Approximate values from a learned model for materials that may not exist:

We ran ML-r2SCAN+rVV10 on monoclinic Sr6PdSe5 (C2/m) and found that its highest phonon frequency is 189 cm-1. We ran ML-r2SCAN+rVV10 on orthorhombic Ba2YInTe5 (Cmc21) and found that its highest phonon frequency is 200 cm-1. We ran ML-r2SCAN+rVV10 on trigonal Ca3TeSe2 (P-3m1) and found that its highest phonon frequency is 261 cm-1. We ran ML-r2SCAN+rVV10 on orthorhombic NdBiAl2O6 (Imm2) and found that its highest phonon frequency is 794 cm-1. When cubic HgZr3O4F6 (Fm-3m) is calculated with ML-r2SCAN meta-GGA, the highest phonon frequency is 694 cm-1. We ran ML-r2SCAN+U on tetragonal V6Fe2B2O19 (I4/mmm) and found that its highest phonon frequency is 1225 cm-1. When cubic TiNb (Fd-3m) is calculated with ML-r2SCAN meta-GGA, the highest phonon frequency is 241 cm-1. When cubic Cs2LiScF6 (Fm-3m) is calculated with ML-r2SCAN meta-GGA, the highest phonon frequency is 513 cm-1. We ran ML-r2SCAN+U on trigonal NaCs2MoF6 (P-3c1) and found that its highest phonon frequency is 526 cm-1. When Ti5PbSb2 (I4/mcm) is calculated with ML-r2SCAN meta-GGA, the highest phonon frequency is 299 cm-1. When orthorhombic Ga2Al2As2O9 (Pbam) is calculated with ML-r2SCAN meta-GGA, the highest phonon frequency is 958 cm-1. We ran ML-r2SCAN meta-GGA on K2Mg2AsP (P4mm) and found that its highest phonon frequency is 349 cm-1. When orthorhombic NaFe(SeO3)2 (Pnma) is calculated with ML-r2SCAN+U, the highest phonon frequency is 868 cm-1. We ran ML-r2SCAN meta-GGA on orthorhombic Sr3In4Ru2O14 (Cmc21) and found that its highest phonon frequency is 753 cm-1. When monoclinic BaRa4O5 (C2/m) is calculated with ML-r2SCAN meta-GGA, the highest phonon frequency is 405 cm-1. We ran ML-r2SCAN meta-GGA on Ti4Al3Ni3W4 (P4mm) and found that its highest phonon frequency is 372 cm-1.